Crystal & Method & Remark & Result \\
\hline
rhombohedral TlSbTe$_{2}$ (0001) grown on orthorhombic BaBr$_{2}$ (101) & ML-r2SCAN+rVV10 with HSE06 band edges & - & barrier height for holes going from TlSbTe$_{2}$ to BaBr$_{2}$ 3.2 eV \\
orthorhombic Zn$_{2}$SnO$_{4}$ (100) [spinel (110)] grown on trigonal BaMg$_{2}$Sb$_{2}$ (0001) & ML-r2SCAN+rVV10 with HSE06 band edges & - & barrier height for holes going from Zn$_{2}$SnO$_{4}$ to BaMg$_{2}$Sb$_{2}$ -2.6 eV \\
hexagonal AgCoO$_{2}$ (10-10) grown on cubic CsAu (110) & ML-r2SCAN+rVV10 with HSE06 band edges & - & barrier height for holes going from AgCoO$_{2}$ to CsAu -1.6 eV \\
Fd-3m Ca2Ta2O7(100) on P2/c GdTaO4(001) & ML-r2SCAN+rVV10 with HSE06 band edges & 4f levels left out & barrier height for holes going from Ca$_{2}$Ta$_{2}$O$_{7}$ to GdTaO$_{4}$ 2.0 eV \\
orthorhombic Sb$_{2}$Se$_{3}$ (100) grown on cubic InAs (110) & ML-r2SCAN+rVV10 with HSE06 band edges & - & barrier height for holes going from Sb$_{2}$Se$_{3}$ to InAs -0.7 eV \\
SiO$_{2}$ (110) (I-42d) grown on cubic CaTe (100) & ML-r2SCAN+rVV10 with HSE06 band edges & - & barrier height for holes going from SiO$_{2}$ to CaTe -4.3 eV \\
monoclinic YNbO$_{4}$ (010) grown on antiferroelectric PbZrO$_{3}$ (001) & ML-r2SCAN+rVV10 with HSE06 band edges & - & barrier height for holes going from YNbO$_{4}$ to PbZrO$_{3}$ -1.6 eV \\
P42/mnm SnO2(100) on P-4m2 InGaAs2(112) [zincblende (110)] & ML-r2SCAN+rVV10 with HSE06 band edges & - & barrier height for holes going from SnO$_{2}$ to InGaAs$_{2}$ -3.1 eV \\
trigonal SnSe$_{2}$ (0001) grown on trigonal Pd$_{3}$P$_{2}$S$_{8}$ (0001) & ML-r2SCAN+rVV10 with HSE06 band edges & - & barrier height for holes going from SnSe$_{2}$ to Pd$_{3}$P$_{2}$S$_{8}$ 0.7 eV \\
trigonal Ge$_{2}$Sb$_{2}$Te$_{5}$ (0001) grown on K2NiF4-type Ba$_{2}$ZrS$_{4}$ (001) & ML-r2SCAN+rVV10 with HSE06 band edges & - & barrier height for holes going from Ge$_{2}$Sb$_{2}$Te$_{5}$ to Ba$_{2}$ZrS$_{4}$ 0.6 eV \\
hexagonal MoSe$_{2}$ (0001) grown on tetragonal SnO$_{2}$ (100) & ML-r2SCAN+rVV10 with HSE06 band edges & - & barrier height for holes going from MoSe$_{2}$ to SnO$_{2}$ 3.1 eV \\
tetragonal SnO$_{2}$ (100) grown on hexagonal MoSe$_{2}$ (0001), fit 2 & ML-r2SCAN+rVV10 with HSE06 band edges & - & barrier height for holes going from SnO$_{2}$ to MoSe$_{2}$ -3.1 eV \\
monoclinic Ag$_{2}$SiS$_{3}$ (10-1) grown on cubic BaSnO$_{3}$ (100) & ML-r2SCAN+rVV10 with HSE06 band edges & - & barrier height for holes going from Ag$_{2}$SiS$_{3}$ to BaSnO$_{3}$ 1.6 eV \\
tetragonal NdOBr (001) grown on cubic GaAs (110) & ML-r2SCAN+rVV10 with HSE06 band edges & 4f levels left out & barrier height for holes going from NdOBr to GaAs -2.6 eV \\
cubic Li$_{2}$S (111) grown on rhombohedral Sb$_{2}$Te$_{3}$ (0001) & ML-r2SCAN+rVV10 with HSE06 band edges & - & barrier height for holes going from Li$_{2}$S to Sb$_{2}$Te$_{3}$ -0.6 eV \\
cubic CdTe (110) grown on cubic Si (100) & ML-r2SCAN+rVV10 with HSE06 band edges & - & barrier height for holes going from CdTe to Si -0.5 eV \\